Surrogate-model predictions for real and hypothetical materials.

amorphous Ga29Se53S18
functional: ML-r²SCAN with HSE06's shift
remark: a learned potential made the glass; this method failed a lab check
predicted Tauc gap: 1.6 eV

amorphous SiO2-Y2O3-TiO2 (38.1 mol% TiO2 and 19 mol% Y2O3, balance SiO2)
functional: ML-r²SCAN with HSE06's shift
remark: a learned potential made the glass; this method failed a lab check
predicted Tauc gap: 4.5 eV

amorphous Ge25As23Se41Te11
functional: ML-r²SCAN with HSE06's shift
remark: a learned potential made the glass; this method failed a lab check
predicted Tauc gap: 1.1 eV

amorphous Si0.87Y0.13O0.51N0.95
functional: ML-r²SCAN with HSE06's shift
remark: a learned potential made the glass; this method failed a lab check
predicted Tauc gap: 4.6 eV

amorphous Si0.91Ca0.06B0.03O0.29N1.09
functional: ML-r²SCAN with HSE06's shift
remark: a learned potential made the glass; this method failed a lab check
predicted Tauc gap: 4.7 eV

amorphous ZrO2-Nb2O5 (26.6 mol% Nb2O5, balance ZrO2)
functional: ML-r²SCAN with HSE06's shift
remark: a learned potential made the glass; this method failed a lab check
predicted Tauc gap: 4.3 eV

amorphous Al75La25 oxide
functional: ML-r²SCAN with HSE06's shift
remark: a learned potential made the glass; this method failed a lab check
predicted Tauc gap: 6.1 eV

amorphous ZrO2-Bi2O3-TiO2 (16.3 mol% Bi2O3 and 16.3 mol% TiO2, balance ZrO2)
functional: ML-r²SCAN with HSE06's shift
remark: a learned potential made the glass; this method failed a lab check
predicted Tauc gap: 3.9 eV

amorphous Te51Ba49
functional: ML-r²SCAN with HSE06's shift
remark: a learned potential made the glass; this method failed a lab check
predicted Tauc gap: 2.3 eV

amorphous Nb17S83
functional: ML-r²SCAN with HSE06's shift
remark: a learned potential made the glass; this method failed a lab check
predicted Tauc gap: 1.7 eV

amorphous P37B27W25Ni11 oxide
functional: ML-r²SCAN with HSE06's shift
remark: a learned potential made the glass; this method failed a lab check
predicted Tauc gap: 4.3 eV

amorphous SiO2-B2O3-TeO2-ZrO2 (19.7 mol% TeO2, 9.3 mol% B2O3 and 4.4 mol% ZrO2, balance SiO2)
functional: ML-r²SCAN with HSE06's shift
remark: a learned potential made the glass; this method failed a lab check
predicted Tauc gap: 4.6 eV

amorphous Sb20As20Te60
functional: ML-r²SCAN with HSE06's shift
remark: a learned potential made the glass; this method failed a lab check
predicted Tauc gap: 0.6 eV

amorphous W76Mg24 oxynitride with 43% N
functional: ML-r²SCAN with HSE06's shift
remark: a learned potential made the glass; this method failed a lab check
predicted Tauc gap: 3.1 eV

amorphous Ti0.8Ge0.16Sn0.04O2
functional: ML-r²SCAN with HSE06's shift
remark: a learned potential made the glass; this method failed a lab check
predicted Tauc gap: 4.1 eV

amorphous ZrO2-Ta2O5-TeO2-GeO2 (19.8 mol% Ta2O5, 18 mol% TeO2 and 18 mol% GeO2, balance ZrO2)
functional: ML-r²SCAN with HSE06's shift
remark: a learned potential made the glass; this method failed a lab check
predicted Tauc gap: 4.5 eV